Mg2Ge0.98Si0.02; ML-estimated thermal conductivity; 4.55 W/m·K
The room-temperature ML-estimated room-temperature thermal conductivity of Ni2Si3 comes to 30.9 W/m·K.